Output of a DFT surrogate (not simulated directly):

A (010)-oriented surface of strontium scandate (SrSc2O4) [P21/m] was studied in ML-DFT (r2SCAN), where its VBM depth below vacuum equals 4.76 eV. the (001) Cu2KPSe4 surface [Pbcm] was studied in ML-DFT (r2SCAN), where its VBM depth below vacuum equals 3.95 eV. Within ML-DFT (r2SCAN), a (100)-oriented surface of yttria (Y2O3) [Pmc21] is found to have a VBM depth below vacuum of 5.68 eV. Within ML-r2SCAN+rVV10, the (110) surface of LiMgSb [F-43m] is found to have a VBM depth below vacuum of 4.61 eV. Within ML-DFT (r2SCAN), the (001) VSi2B18As7Ir surface [I-42m] is found to have a VBM depth below vacuum of 5.05 eV. Within ML-r2SCAN+U+rVV10, the (100) MnSrBaO4 surface [I4mm] is found to have a VBM depth below vacuum of 3.92 eV. Within ML-DFT-PBEsol, the (110) Zn4B6O13 surface [I-43m] is found to have a VBM depth below vacuum of 6.94 eV. the (11-1) TiMg3O5 surface [P-1] was studied in ML-DFT (r2SCAN), where its VBM depth below vacuum equals 5.89 eV. the (0001) MnFe2Cl6 surface [P-3m1] was studied in ML-r2SCAN+U+rVV10, where its VBM depth below vacuum equals 6.37 eV. The (010) surface of AgAsO2 [Pna21] was studied in ML-DFT (r2SCAN), where its VBM depth below vacuum equals 5.71 eV. A (0001)-oriented surface of indium monosulfide (InS) [P-62c] was studied in ML-r2SCAN+rVV10, where its VBM depth below vacuum equals 6.32 eV. Within ML-r2SCAN+rVV10, the (11-1) surface of Mg6Te5S [Cm] is found to have a VBM depth below vacuum of 6.04 eV. A (100)-oriented surface of beryllium fluoride (BeF2) [P21/c] was studied in ML-DFT (r2SCAN), where its VBM depth below vacuum equals 9.87 eV. Within ML-DFT (r2SCAN), the (010) SnNiTeO6 surface [Pna21] is found to have a VBM depth below vacuum of 7.28 eV. The (10-11) surface of ScInW2O8 [P-3m1] was studied in ML-r2SCAN+U, where its VBM depth below vacuum equals 6.91 eV. the (011) DyPoBr surface [Pmmn] was studied in ML-r2SCAN+rVV10 (remark: 4f levels left out), where its VBM depth below vacuum equals 5.54 eV.